Machine-learning estimates, not calculations

Q: What does ML-estimated r²SCAN+rVV10 give for I4/mmm Ca4Bi2O(001) on P-3m1 AgScSe2(10-10)?
A: The work of separation per unit area is 0.5 J/m2.

Task: estimate the ML-estimated r²SCAN+rVV10 result for Pd$_5$B$_2$(201) (C2/c) on an Ag$_3$Sn(100) (Pmmn) substrate.
Answer: work of separation per unit area 2.5 J/m2

Task: estimate the ML-estimated r²SCAN+rVV10 result for MnGa(001) (P4/mmm) on a Pt$_2$Si$_3$(10$\bar{1}$0) (P6$_3$/mmc) substrate.
Answer: work of separation per unit area 3.2 J/m2

Task: estimate the ML-estimated r²SCAN+rVV10 result for Pm-3m HoRh(100) on I41md NbAs(103).
Answer: work of separation per unit area 3.3 J/m2

Q: What does ML-estimated r²SCAN+rVV10 give for P-4m2 AlGaAs2(001) [zincblende (100)] on Fm-3m CaS(100)?
A: The work of separation per unit area is 0.8 J/m2.

Task: estimate the ML-estimated r²SCAN+rVV10 result for Ni$_2$Si(100) (Pnma) on an Ac(100) (Fm$\bar{3}$m) substrate.
Answer: work of separation per unit area 3 J/m2

Task: estimate the ML-estimated r²SCAN+rVV10 result for Bi$_2$GeO$_5$(110) (Cmc2$_1$) on a Cu$_3$NbSe$_4$(110) (P$\bar{4}$3m) substrate.
Answer: work of separation per unit area 0.9 J/m2

Q: What does ML-estimated r²SCAN+rVV10 give for Im-3m Nb(100) on I41md NbP(001)?
A: The work of separation per unit area is 6.1 J/m2.